Predictions of a model fitted to DFT for real and hypothetical materials (not first-principles results)

BeF2 in Fm-3m, In on Be's site
functional: ML-r2SCAN with HSE06 band edges
remark: further charges may be stable
trap level E_t − E_v (+/0): 6.69 eV

Sr₇Ge(BO₃)₆ in R3̄, #148, B vacancy
functional: ML-HSE06
remark: further charges may be stable
trap level E_t − E_v (+/0): 1.65 eV

ScLiTe₂ in P4̄2₁m, #113, Br dopant on a Te site
functional: ML-r2SCAN+rVV10 with HSE06 band edges
remark: further charges may be stable
trap level E_t − E_v (+/0): 1.22 eV

CuMg₂GaSe₄ in I4̄2m, #121, F dopant on a Se site
functional: ML-HSE06
remark: further charges may be stable
trap level E_t − E_v (+/0): 1.50 eV

calcium titanate in Pm3̄m, #221, Nb dopant on a Ti site
functional: ML-HSE06
remark: further charges may be stable
trap level E_t − E_v (+/0): 3.57 eV

cadmium sulfide in F4̄3m, #216, Sn dopant on a Cd site
functional: ML-r2SCAN with HSE06 band edges
remark: further charges may be stable
trap level E_t − E_v (+/0): 1.74 eV

HgSe₂S₄ in C2, #5, S on the Hg site
functional: ML-HSE06
remark: further charges may be stable
trap level E_t − E_v (+/0): 0.39 eV

BaPd₂S₄ in P2₁/m, #11, Br dopant on a S site
functional: ML-r2SCAN with HSE06 band edges
remark: further charges may be stable
trap level E_t − E_v (+/0): 0.79 eV

RhSiO3 in P-31m, N on O's site
functional: ML-r2SCAN with HSE06 band edges
remark: further charges may be stable
trap level E_t − E_v (+/0): 0.24 eV

ordered Cd₀.₂₅Zn₀.₇₅Se in P4̄m2, #115, In dopant on a Cd site
functional: ML-r2SCAN+rVV10 with HSE06 band edges
remark: further charges may be stable
trap level E_t − E_v (+/0): 2.08 eV

Hg3W4S8 in R3m, Hg vacancy
functional: ML-r2SCAN+rVV10 with HSE06 band edges
remark: further charges may be stable
trap level E_t − E_v (+/0): 0.13 eV

BiAl₃Te₆ in P622, #177, Bi on the Al site
functional: ML-HSE06
remark: further charges may be stable
trap level E_t − E_v (+/0): 0.27 eV

barium stannate in Pm3̄m, #221, O vacancy
functional: ML-DD-RSH-CAM
remark: further charges may be stable
trap level E_t − E_v (+/0): 3.37 eV

strontium orthotitanate in Fddd, #70, Ti vacancy
functional: ML-r2SCAN with HSE06 band edges
remark: further charges may be stable
trap level E_t − E_v (+/0): 2.07 eV

magnesium telluride in P6₃/mmc, #194, Sm dopant on a Mg site
functional: ML-r2SCAN+rVV10 with HSE06 band edges
remark: further charges may be stable; 4f levels left out
trap level E_t − E_v (+/0): 1.48 eV

AgBiSCl₂ in Cmcm, #63, interstitial H
functional: ML-r2SCAN with HSE06 band edges
remark: further charges may be stable
trap level E_t − E_v (+/0): 1.59 eV